Machine-learning estimates for possibly hypothetical materials (not first-principles results):

Compound	Space group	System	Method	CBM depth below vacuum [eV]
triclinic Cs1 Hf1 Ni1 S3	No. 2	(101) facet, from the bulk band edges	ML-DFT-HSE06	3.2
monoclinic F5 Mg2 O1	No. 12	(001) facet, from the bulk band edges	ML-DFT-r2SCAN	6.3
tetragonal Li1 Mn1 Nb1 O4	No. 95	(110) facet, from the bulk band edges	ML-DFT-HSE06	2.3
NH4K5Zn4Sn5S17	I-4m2	(100) surface, from the bulk band edges	ML-r2SCAN+rVV10	3.2